Rough figures, taken from calculations and perturbed at random.

Question: For Ti with Al in solid solution (800 K), what is the Gibbs free energy of grain boundary segregation in approximate r2SCAN? Answer: about -0.32 eV.
At the approximate r2SCAN+rVV10 level, the work of adhesion W_adh for rigid separation for ML BiOBr in contact with Ga(010) is about 0.22 J/m^2.
Within the approximate HSE06 approximation, the association energy (energy cost of separating the pair) for neutral pair from neutral constituents for aluminum substituting for silicon adjacent to carbon substituting for silicon in alpha-quartz SiO2 (#154) takes the value 1.7 eV.
Method: approximate HSE06; property: metastable E_CBM - E(-1/-2); structure: antisite nitrogen on the oxygen sublattice adjacent to interstitial hydrogen in sinoite (Si2N2O); value: about 2.34 eV.
